crystal	theory	interfacial energy σ [J/m^2]
film of Pd3B on ZnO (0001)	ML-r2SCAN	1.16